Fm-3m Pt(111) on Pnma YAlO3(100) by ML-r2SCAN+rVV10 with HSE06 band edges (remark: this method failed a lab check) => ΦBn 3.90 eV
Y0.5Bi0.5ScO3/PbTiO3 heterojunction grown on LaScO3(001) by an ML model of a dielectric-dependent hybrid with spin–orbit coupling (remark: this method failed a lab check) => valence band discontinuity ΔEv (positive if higher in Y0.5Bi0.5ScO3) -0.32 eV